Crystal  Space group  Functional  mdh* [mₑ]
Rb3MgMn2O6  P1  ML-r²SCAN+U  11.8